Output of a DFT surrogate (not calculations)

At the ML-r2SCAN with HSE06 band edges level, the YNi/GaP (100) interface (remark: this method failed a lab check) shows an electron barrier of 0.93 eV. According to ML-r2SCAN with HSE06 band edges, the VRh/3C-SiC (100) interface (remark: this method failed a lab check) has an electron barrier of 0.59 eV. According to ML-r2SCAN+rVV10, TiAlOx glass (Ti:Al = 68:32) (remark: a learned potential made the glass) has a density of 3.72 g/cm³. According to ML-r2SCAN, the (0001) face of SnPt2Er (space group P63/mmc, No. 194) has a surface energy of 1.45 J/m². At the ML-r2SCAN level, the (102) face of Ag3LiO4 (space group P2/m, No. 10) shows a surface energy of 0.67 J/m². At the ML-HSE06 level, CaAsO2Br (space group P21/m, No. 11) shows an estimated band gap of 4.42 eV. According to ML-r2SCAN+rVV10, Rb2Cs4HBr5 (space group C2/m, No. 12) has a formation energy of -1.72 eV per atom. At the ML-r2SCAN with HSE06 band edges level, a Nb_Mo center in barium molybdate(VI) (space group I41/a, No. 88) (remark: further charges may be stable) shows a transition level above valence band (0/-1) of 1.73 eV.